## BaPrFe2O5 (Pmma), 300 K
ML-r2SCAN+U results
percentage contribution of four-phonon processes to the scattering of heat-carrying phonons: 8.6

## NaCaAlF6 (P-31c)
ML-HSE06 hybrid DFT results
optical reflectivity at photon energies below Eg: 0.0245

## Na2NiNpO6 (Imm2)
ML-r2SCAN+U results
energy difference from the first conduction band to the next with the same spin: 0.11 eV

## Hf2Ir2Ga (P4/mbm)
ML-r2SCAN meta-GGA results
C11: 247 GPa

## TbHg (100) covered by ZrW2 (110)
ML-r2SCAN+rVV10 results
work function of ZrW2 minus that of TbHg: 0.62 eV

## BiInSe2 (R-3m)
ML-r2SCAN meta-GGA results
imaginary part of the interband dielectric function at 1.25 eV: 33.4

## Fe2CoNi (P4/mmm)
ML-r2SCAN meta-GGA results
speed of sound (transverse waves): 3.10 km s⁻¹

## BaF2 (111) (fluorite structure)–CuAu (101) interface
ML-r2SCAN+rVV10 results
remark: this method failed a lab check
work of adhesion (lesser of the work of separation and twice the metal surface energy): 0.484 J/m2